Machine-learning estimates for real and hypothetical materials (not calculations)

formula; method; remark; work of separation W_sep [J/m²]
Co₂Si (101) (Pnma) grown on InP (111)B (F-43m); ML-r2SCAN+rVV10; this method failed a lab check; 3.0
ZnTe (110) (F-43m) grown on LaInO₃ (110) (Pnma); ML-r2SCAN+rVV10; this method failed a lab check; 0.8
Bi₃Se₄ (0001) (R-3m) grown on GeTe (111) (Fm-3m); ML-r2SCAN+rVV10; this method failed a lab check; 0.4
P6/mmm BaAg5(11-21) on P63mc GaN(10-10), fit 2; ML-r2SCAN+rVV10; this method failed a lab check; 1.6
PtTe₂ (0001) (P-3m1) grown on InGaSb₂ (001) (P-4m2) [zincblende (100)]; ML-r2SCAN+rVV10; this method failed a lab check; 0.4
ScAl₃ (111) (Pm-3m) grown on W₂C (101) (Pbcn), fit 2; ML-r2SCAN+rVV10; this method failed a lab check; 3.7
Os (0001) (P6₃/mmc) grown on HoTl (110) (Pm-3m); ML-r2SCAN+rVV10; this method failed a lab check; 3.6
MnBi (10-10) (P6₃/mmc) grown on Ca₂Ga₂O₅ (010) (Ima2); ML-r2SCAN+rVV10; this method failed a lab check; 1.0
P-6m2 WN(10-10) on P4/nbm BaAl2Te4(100); ML-r2SCAN+rVV10; this method failed a lab check; 0.3
Cmcm CsCuO(110) on R-3c InF3(0001); ML-r2SCAN+rVV10; this method failed a lab check; 0.7
ScVO₄ (101) (I4₁/amd) grown on CoPt (101) (P4/mmm); ML-r2SCAN+rVV10; this method failed a lab check; 1.2
GdTaO₄ (001) (P2/c) grown on HfO₂ (110) (Fm-3m); ML-r2SCAN+rVV10; this method failed a lab check; 1.9
ZrO₂ (110) (Fm-3m) grown on Ni₂Si (001) (Pnma); ML-r2SCAN+rVV10; this method failed a lab check; 2.1
NbO (100) (Pm-3m) grown on SiO₂ (101) (I-42d); ML-r2SCAN+rVV10; this method failed a lab check; 2.8
Ti₂O₃ (0001) (R-3c) grown on HfO₂ (100) (P4₂/nmc); ML-r2SCAN+rVV10; this method failed a lab check; 2.1
WC (11-20) (P-6m2) grown on PtSe₂ (0001) (P-3m1); ML-r2SCAN+rVV10; this method failed a lab check; 1.5
Bi₂TeO₆ (111) (Cmce) grown on Y₂O₃ (110) (Ia-3), fit 2; ML-r2SCAN+rVV10; this method failed a lab check; 1.8
MoO₂ (010) (P2₁/c) grown on Al (100) (Fm-3m); ML-r2SCAN+rVV10; this method failed a lab check; 2.5
Pm-3m Ni3Si(110) on Immm Rb2PtS2(011); ML-r2SCAN+rVV10; this method failed a lab check; 1.4
NbSi₂ (0001) (P6₂22) grown on ZrO₂ (001) (P4₂/nmc); ML-r2SCAN+rVV10; this method failed a lab check; 1.7
Fm-3m TiN(100) on Cmcm ZrSi2(001); ML-r2SCAN+rVV10; this method failed a lab check; 1.4
TaN (100) (Fm-3m) grown on LaYO₃ (001) (Pnma); ML-r2SCAN+rVV10; this method failed a lab check; 2.1
Pd₃Sn (111) (Pm-3m) grown on Bi₄Si₃O₁₂ (100) (I-43d); ML-r2SCAN+rVV10; this method failed a lab check; 0.8
La₂Zr₂O₇ (110) (Fd-3m) grown on HfZrO₄ (001) (P-1) [baddeleyite (001)]; ML-r2SCAN+rVV10; this method failed a lab check; 1.4